Approximate values from a learned model (not first-principles results)

We ran ML-r2SCAN+rVV10 on a neutral sulfur vacancy defect in Sr7PbS8 [P4/mmm] (sulfur chemical potential at its upper limit) and found that its formation energy is 4.5 eV.
When Re (0001) on a ScF3 (110) substrate, coincidence cell 2 is calculated with ML-r2SCAN+rVV10 with HSE06 band edges (remark: this method failed a lab check), the electron Schottky barrier is 2.5 eV.
We ran ML-r2SCAN+rVV10 on Cs2KTiTe5Se4 [P3221] and found that its electron effective mass m* is 1.3 m0.
We ran ML-HSE on Zn vacancy in Zn2Al2Se5 [P-1] (remark: further charges may be stable) and found that its (0/-) acceptor level above the valence band is 0.8 eV.
We ran ML-HSE on Ba8Ti3SnIr4O24 [Fmm2] and found that its estimated electronic band gap is 1.0 eV.
When Sn on As's site in As2S3 [P21/c] is calculated with ML-r2SCAN+rVV10 with HSE06 band edges (remark: further charges may be stable), the (0/-) acceptor level above the valence band is 1.0 eV.
When Sb on S's site in CuBS2 [I-42d] (in the growth that favours it most) is calculated with ML-r2SCAN with HSE06 band edges (remark: further charges may be stable), the defect formation enthalpy with the Fermi energy at midgap is 2.4 eV.
When the Fe (110)–1L SnS2 interface is calculated with ML-r2SCAN+rVV10 with HSE06 band edges (remark: this method failed a lab check), the electron Schottky barrier is 0.8 eV.
When amorphous In0.62Si0.25Pb0.07W0.06O1.68 is calculated with ML-r2SCAN+rVV10 (remark: a learned potential made the glass), the formation energy per atom (E_form) is -2.2 eV atom⁻¹.
When amorphous Zn42Ge30In15S13 oxide is calculated with ML-r2SCAN+rVV10 (remark: a learned potential made the glass), the Young's modulus E is 77 GPa.
We ran ML-r2SCAN and r2SCAN+rVV10 on AuAsTe2 [P2] and found that its static relative permittivity is 20.
When YScSe3 [Pnma] (temperature: 300) is calculated with ML-r2SCAN+rVV10, the isotopically pure average lattice thermal conductivity at 300 K (r2SCAN, BTE) is 1.5 W/(m·K).
We ran ML-r2SCAN with HSE06 band edges on the SrSi–CdS (0001) interface (remark: this method failed a lab check) and found that its electron Schottky barrier is -0.5 eV.
We ran ML-r2SCAN+rVV10 on AgHg2GaTe4 [I-42m] (remark: without LO-TO splitting) and found that its highest Γ-point phonon frequency is 191 cm^-1.
We ran ML-r2SCAN+rVV10 on C10H4F2I2N2 [C2/c] and found that its valence-band hole effective mass is 4 m0.
We ran ML-r2SCAN+rVV10 on NaPu4Tl3S8 [P21] and found that its valence-band hole effective mass is 5 m0.
We ran ML-r2SCAN+rVV10 on a Ti5Se4 (100)/SrSiO3 (11-1) junction (remark: this method failed a lab check) and found that its interfacial work of separation is 0.6 J/m2.
We ran ML-r²SCAN on Hf3Zr2H8N [P-6m2] and found that its ρ(300 K) is 32 micro-ohm cm.
When Si3Ge (112) [diamond structure (110)]/tetragonal BaTiO3 (110) is calculated with ML-r2SCAN+rVV10 with HSE06 band edges, the valence band offset ΔEv (positive if lower in BaTiO3) is 3.3 eV.
We ran ML-r2SCAN+rVV10 on Cs3K3MgCl8 [R-3m] and found that its E_form is -2.3 eV atom⁻¹.
When Fe5Cu2 (10-11) [R-3m] is calculated with an ML model of the study of adsorption in HSE06 (starting from r2SCAN's structures), the CO adsorption energy (HSE06) is -1.7 eV.
We ran ML-r2SCAN+rVV10 on amorphous Ge19Se81 (remark: a learned potential made the glass) and found that its mass density ρm is 4.2 g/cm^3.
When amorphous Si47Mg27Sr26 oxide is calculated with ML-r2SCAN+rVV10 (remark: a learned potential made the glass), the mass density ρm is 3.2 g/cm^3.
When AcBi2O4At [Pc] is calculated with ML-HSE, the estimated electronic band gap is 1.9 eV.
When a two-layer GeSb2S4 slab is calculated with ML-r2SCAN+rVV10 (remark: this method failed a lab check), the work of adhesion is 0.30 J/m2.
We ran ML-r²SCAN on the (010) surface of AsH4CaBr3 [Pmc21] and found that its ionization energy is 7.3 eV.
When the La2SiO5 (−101) (X1 oxyorthosilicate type)–Bi (0001) interface is calculated with ML-r2SCAN+rVV10 with HSE06 band edges, the electron Schottky barrier is 3.3 eV.
We ran ML-r2SCAN+rVV10 on a Ta (110)/GaP (100) junction (remark: this method failed a lab check) and found that its interfacial work of separation is 3.6 J/m2.
When AlZn4GaPt6 [P4mm] is calculated with ML-r²SCAN, the estimated electronic band gap is 0.0 eV.
We ran ML-r2SCAN+rVV10 on a neutral B vacancy in WBC [Immm] (B-rich) and found that its formation energy is 1.5 eV.
We ran an ML model of a learned potential on amorphous Si0.88Ba0.12OxNy (N/(N+O) = 0.2) and found that its ρ_mass is 2.8 g/cm^3.
When CaTiN2 (111) [P4/nmm] is calculated with ML-r2SCAN+rVV10, the ionization energy is 4.0 eV.